formula; space group; functional; result
Cu(001) on La2SiO5(100) (X1 oxyorthosilicate structure); -; ML-r2SCAN+rVV10; interfacial separation 2.21 Å
Ti3TaIr12; P4/mmm, #123; ML-r2SCAN; ρ0λ product 10.0 ×10⁻¹⁶ Ω m²